Predictions of a model fitted to DFT for known or invented materials.

amorphous Si48Hf32Ni20 oxynitride with 23% N / ML-r²SCAN (remark: a learned potential made the glass) / static dielectric constant: 10.7
amorphous In69Si31 oxide / ML-r²SCAN (remark: a learned potential made the glass) / static dielectric constant: 12.0